Surrogate-model predictions

| Formula | Method | Remark | Interfacial work of separation [J m-2] |
|---|---|---|---|
| P21/c Ba3P14(010) on I4/mcm BaTe2(112) | ML-estimated r2SCAN+rVV10 | - | 0.66 |
| Pd(001)/TiC(001) stack | ML-estimated r2SCAN+rVV10 | this method has passed no lab check, and failed one on pairs that react | 2.92 |
| Amm2 BaTiO3(010) on I4/mmm Pr2O2Te(103) | ML-estimated r2SCAN+rVV10 | - | 1.27 |
| P-3m1 Li2CeP2(0001) on Pmmm KAuO2(001) | ML-estimated r2SCAN+rVV10 | - | 0.21 |
| Al(001)/Ta-ended tungsten carbide-structured TaN(101̄1) stack | ML-estimated r2SCAN+rVV10 | this method has passed no lab check, and failed one on pairs that react | 3.54 |
| Pm3̄m MgPd(100) deposited on P4̄3m Cu₃NbSe₄(100) | ML-estimated r2SCAN+rVV10 | this method failed a lab check: work of separation | 1.4 |
| Fm-3m TbTe(100) on Cmcm ScGe(111) | ML-estimated r2SCAN+rVV10 | - | 1.04 |
| P4₂/mnm SnO₂(110) deposited on P4/nmm SrHBr(001) | ML-estimated r2SCAN+rVV10 | - | 0.57 |